compound & symmetry & theory & maximum piezoelectric coupling k² for the thickness mode [%] \\
\hline
C3H5FO2SZn & #19 & ML-r2SCAN+rVV10 and r2SCAN & 0.19 \\
H5VS4F2 & #38 & ML-DFT-r2SCAN & 3.31 \\